Rough figures, taken from calculations and perturbed at random

formula  symmetry  case  functional  remark  triple acceptor level (-2/-3) above E_v [eV]
monoclinic HfO₂  P2₁/c  Si_{Hf}-In_{Hf}  approximate DFT-HSE06  some electrons of In_Hf–Si_Hf(-2) may be the host's own; some electrons of In_Hf–Si_Hf(-3) may be the host's own  5.5